Estimated by a model fitted to DFT

ML-r²SCAN+rVV10 gives I4/mmm Gd2BiO2(101) on I4/mmm In(110) a work of separation of 0.9 J/m². ML-r²SCAN+rVV10 predicts that a rutile RuO$_2$(110)/cubic Pd$_3$Sn(100) stack has a work of separation of 1.9 J/m². ML-r²SCAN+rVV10 predicts that I41/a SrWO4(101) on R-3m CsICl2(01-12) has a work of separation of 0.3 J/m². ML-r²SCAN+rVV10 gives a tetragonal FePt(001)/marcasite-type CuSe$_2$(010) stack a work of separation of 2.9 J/m². ML-r²SCAN+rVV10 gives Pn-3m Ag2O(110) on F-43m ThNiSn(110) a work of separation of 4.8 J/m². ML-r²SCAN+rVV10 gives RuAl(110)/MgO(001) (remark: this method failed a lab check: a work of adhesion's change between two substrates) a work of separation of 0.9 J/m². ML-r²SCAN+rVV10 gives a cubic LaH$_2$(111)/cubic CaF$_2$(111) stack (remark: this method failed a lab check: work of separation) a work of separation of 1 J/m². ML-r²SCAN+rVV10 predicts that a rhombohedral Ga$_2$O$_3$(01$\bar{1}$2)/cubic Rb$_2$TeCl$_6$(100) stack has a work of separation of 0.4 J/m². ML-r²SCAN+rVV10 gives Pm-3m TmAu(111) on P-3m1 CaMg2Bi2(0001) (remark: this method failed a lab check: work of separation) a work of separation of 1.8 J/m². ML-r²SCAN+rVV10 gives P4/mbm YB4(001) on Fm-3m Th(100) a work of separation of 5.3 J/m². ML-r²SCAN+rVV10 gives a hexagonal LaZn$_5$(10$\bar{1}$0)/cubic VN(100) stack a work of separation of 1.7 J/m². ML-r²SCAN+rVV10 gives a trigonal SrZn$_2$P$_2$(0001)/cubic BaSnO$_3$(100) stack a work of separation of 1 J/m². ML-r²SCAN+rVV10 gives a tetragonal BaMoO$_4$(001)/tetragonal PbTiO$_3$(100) stack a work of separation of 1.2 J/m². ML-r²SCAN+rVV10 gives a cubic Ge(110)/rhombohedral LaCuO$_2$(01$\bar{1}$2) stack a work of separation of 0.9 J/m². ML-r²SCAN+rVV10 predicts that potassium phosphide (10-10) deposited on barium nickelate (10-10) has a work of separation of 1 J/m². ML-r²SCAN+rVV10 predicts that a hexagonal Pt$_2$Ge(10$\bar{1}$1)/orthorhombic ScGe(010) stack has a work of separation of 3.2 J/m². ML-r²SCAN+rVV10 gives an orthorhombic Mg$_2$SiO$_4$(100)/tetragonal ScPO$_4$(110) stack a work of separation of 0.8 J/m². ML-r²SCAN+rVV10 predicts that an α-Pt$_2$Si(100)/hexagonal VB$_2$(10$\bar{1}$2) stack has a work of separation of 3.4 J/m². ML-r²SCAN+rVV10 predicts that Pm-3n Nb3Au(100) on P63/mmc Ti2InN(0001) has a work of separation of 4.6 J/m². ML-r²SCAN+rVV10 predicts that P63mc ZnO(11-20) on I-4 ZnGa2Se4(100) has a work of separation of 0.4 J/m². ML-r²SCAN+rVV10 predicts that Pt(001) on Ga-ended Ti2GaC(0001) (211 MAX structure) (remark: this method has passed no lab check, and failed one on pairs that react) has a work of separation of 4.9 J/m². ML-r²SCAN+rVV10 predicts that a tetragonal ZnSnP$_2$(110)/hexagonal CuScO$_2$(11$\bar{2}$0) stack has a work of separation of 0.9 J/m². ML-r²SCAN+rVV10 gives F-43m TiNiSn(110) on Pm-3m SrMnO3(110) a work of separation of 2.8 J/m². ML-r²SCAN+rVV10 gives a fcc Co(110)/cubic HfRu(110) stack a work of separation of 4 J/m². ML-r²SCAN+rVV10 predicts that a monoclinic Ta$_2$Se$_3$(10$\bar{1}$)/orthorhombic PtGe$_2$(110) stack has a work of separation of 0.6 J/m². ML-r²SCAN+rVV10 gives a cubic ScAl$_3$(100)/tetragonal ZnSnP$_2$(100) stack (remark: this method failed a lab check: work of separation) a work of separation of 1.5 J/m². ML-r²SCAN+rVV10 predicts that a tetragonal Nb$_3$B$_2$(100)/cubic C(111) stack (remark: this method failed a lab check: work of separation) has a work of separation of 5.2 J/m². ML-r²SCAN+rVV10 predicts that a fcc Pd(100)/orthorhombic BeSiN$_2$(100) stack (remark: this method failed a lab check: work of separation) has a work of separation of 2.8 J/m². ML-r²SCAN+rVV10 gives P63/mmc PtSn(10-11) on Pnma Ir3Si4(100) a work of separation of 3 J/m². ML-r²SCAN+rVV10 predicts that a cubic La(100)/hexagonal BeO(10$\bar{1}$0) stack (remark: this method failed a lab check: work of separation) has a work of separation of 1 J/m². ML-r²SCAN+rVV10 gives an orthorhombic SrHfO$_3$(010)/orthorhombic Sb$_2$Se$_3$(100) stack a work of separation of 0.5 J/m². ML-r²SCAN+rVV10 gives Fm-3m NbN(100) on I4/mmm TaNi2(001) a work of separation of 3.7 J/m².